BaBiIr₃O₇ (I4̄2d, No. 122) was studied in ML-r²SCAN, where its Debye velocity equals 2.34 km s⁻¹.
Ti6NiPt5 (C2/m) was studied in ML-r²SCAN, where its Debye velocity equals 3.03 km s⁻¹.
Sr₃AgZn₃ (Imm2, No. 44) was studied in ML-r²SCAN, where its Debye velocity equals 1.72 km s⁻¹.
La₂Au₆Al (P3̄m1, No. 164) was studied in ML-r²SCAN, where its Debye velocity equals 1.54 km s⁻¹.
Within ML-r²SCAN, Hf₂VAu (P3m1, No. 156) is found to have a Debye velocity of 2.16 km s⁻¹.
Within ML-r²SCAN+rVV10, CaIn₂SnS₄ (P2/m, No. 10) is found to have a Debye velocity of 2.76 km s⁻¹.
TiNb₃In₃CuN₈ (P4/mmm, No. 123) was studied in ML-r²SCAN, where its Debye velocity equals 3.89 km s⁻¹.
Within ML-r²SCAN, Ti6RhP2 (P-62m) is found to have a Debye velocity of 4.30 km s⁻¹.
Within ML-r²SCAN, Sr₃Ni₄In₄ (I4̄3m, No. 217) is found to have a Debye velocity of 2.43 km s⁻¹.
SrLaAuSe3 (P21/c) was studied in ML-r²SCAN+rVV10, where its Debye velocity equals 1.97 km s⁻¹.
Ho₃Pd₂Pt₇ (R3̄m, No. 166) was studied in ML-r²SCAN, where its Debye velocity equals 2.22 km s⁻¹.
Within ML-r²SCAN, Ce₂Sc₂Ga₁₆IrN (Amm2, No. 38) is found to have a Debye velocity of 3.03 km s⁻¹.
Ag7S5 (C2) was studied in ML-r²SCAN, where its Debye velocity equals 1.52 km s⁻¹.
Ca19In8N7 (Fm-3m) was studied in ML-r²SCAN+rVV10, where its Debye velocity equals 3.49 km s⁻¹.
Within ML-r²SCAN, Sr2Pd2Pt3 (C2/m) is found to have a Debye velocity of 2.08 km s⁻¹.
VAl₂ (P6₄22, No. 181) was studied in ML-r²SCAN, where its Debye velocity equals 5.33 km s⁻¹.
Cs₂LiGaH₆N₄ (P4₂/m, No. 84) was studied in ML-r²SCAN, where its Debye velocity equals 2.08 km s⁻¹.
ZrTiNb (Imma, No. 74) was studied in ML-r²SCAN, where its Debye velocity equals 2.30 km s⁻¹.
N6H6 (Pna21) was studied in ML-r²SCAN+rVV10, where its Debye velocity equals 2.80 km s⁻¹.
ZnNi₂As₂ (I4/mmm, No. 139) was studied in ML-r²SCAN, where its Debye velocity equals 1.94 km s⁻¹.
Ca₁₂Mn₆Tl (Im3̄, No. 204) was studied in ML-r²SCAN, where its Debye velocity equals 2.54 km s⁻¹.
Within ML-r²SCAN, Mg2Co6As (Fm-3m) is found to have a Debye velocity of 3.21 km s⁻¹.
Within ML-r²SCAN, Ta13MnNi6Rh2W2 (P3m1) is found to have a Debye velocity of 2.78 km s⁻¹.
MnAlPoO₆ (C2/c, No. 15) was studied in ML-r²SCAN+U, where its Debye velocity equals 4.01 km s⁻¹.